Estimates from a network trained on simulations for real and hypothetical materials (not first-principles results).

Within ML-r2SCAN+U and HSE06, triclinic Cr(SeO3)F in P-1, No. 2 is found to have an electronic permittivity of 3.55.
Within ML-HSE06, Tl2CrF8 in P-1 is found to have an electronic permittivity of 3.03.
Within ML-r2SCAN+U and HSE06, trigonal Ti3MnTe3IrPb4O24 in P312, No. 149 is found to have an electronic permittivity of 5.13.
Within ML-r2SCAN, rhombohedral Li7PrMg2SnS8 in R-3, No. 148 is found to have an electronic permittivity by r2SCAN of 5.28.
Within ML-r2SCAN, monoclinic GdTa3O9 in C2/m, No. 12 is found to have an electronic permittivity by r2SCAN of 5.06.
Ruddlesden-Popper Sr3Mn2O7 was studied in ML-r2SCAN+U and PBEsol+U, where its electronic permittivity equals 7.32.
Within ML-r2SCAN, monoclinic CaC2O4 in C2/m, No. 12 is found to have an electronic permittivity of 2.46.
Within ML-HSE06, CsAgMoS4 in I-4 is found to have an electronic permittivity of 4.85.
Within ML-r2SCAN, tetragonal Ti2Mn2CoIrSi2 in P-4m2, No. 115 is found to have an electronic permittivity by r2SCAN of 24.5.
monoclinic SrVF5 in C2/c, No. 15 was studied in ML-r2SCAN+U and HSE06, where its electronic permittivity equals 2.09.
Within ML-HSE06, monoclinic Ag3ZrF7 in Cm, No. 8 is found to have an electronic permittivity of 2.71.
Within ML-r2SCAN, orthorhombic FeAcSc2O6 in Pmc21, No. 26 is found to have an electronic permittivity by r2SCAN of 4.99.
orthorhombic Cs4U4Te3PO24 in Imma, No. 74 was studied in ML-HSE06, where its electronic permittivity equals 3.38.
triclinic CsSr2Ca4Tl3Cu2S9 in P-1, No. 2 was studied in ML-r2SCAN, where its electronic permittivity by r2SCAN equals 5.86.
Tm2V2O7 pyrochlore was studied in ML-r2SCAN+U and HSE06, where its electronic permittivity equals 5.49.
orthorhombic Sr4Zr3O10 in Fmm2, No. 42 was studied in ML-HSE06, where its electronic permittivity equals 3.77.
Hf3Mg4TiGa4N12 in Cc was studied in ML-r2SCAN, where its electronic permittivity by r2SCAN equals 5.76.
Tm3LaO6 in R-3 was studied in ML-r2SCAN, where its electronic permittivity by r2SCAN equals 3.84.
BiMg2FeO6 in R3 was studied in ML-HSE06, where its electronic permittivity equals 4.71.
Within ML-r2SCAN, BiPtNbO6 in P-31c is found to have an electronic permittivity of 7.08.
Ba2AuScO4 in P4/mmm was studied in ML-r2SCAN, where its electronic permittivity by r2SCAN equals 4.67.
Within ML-r2SCAN, triclinic V5Ni2O5(O2)2 in P-1, No. 2 is found to have an electronic permittivity of 8.01.
triclinic HoTlFe2Se5 in P-1, No. 2 was studied in ML-r2SCAN, where its electronic permittivity by r2SCAN equals 8.8.
Within ML-r2SCAN, cubic Cs2ZrW3O12 in P4332, No. 212 is found to have an electronic permittivity of 4.38.
Within ML-r2SCAN and HSE06, monoclinic TlSrVO5 in C2/c, No. 15 is found to have an electronic permittivity of 3.97.
tetragonal LaMgZnNbN4 in I-4, No. 82 was studied in ML-HSE06, where its electronic permittivity equals 6.23.
Within ML-r2SCAN, AgCrSe2 in P-3m1 is found to have an electronic permittivity by r2SCAN of 13.8.
Within ML-HSE06, on the structure from r2SCAN, monoclinic Gd2Te4O15 in P21/c, No. 14 is found to have an electronic permittivity of 3.61.
monoclinic Sr2TiO4 in P21/c, No. 14 was studied in ML-HSE06, where its electronic permittivity equals 3.31.
Within ML-r2SCAN and r2SCAN+rVV10, hexagonal Ga8Se3S3O2 in P63mc, No. 186 is found to have an electronic permittivity of 6.22.
Within ML-HSE06, KTlCl4 in Pnna is found to have an electronic permittivity of 2.85.
Within ML-r2SCAN, Ga3AsSe3 in Cm is found to have an electronic permittivity of 8.01.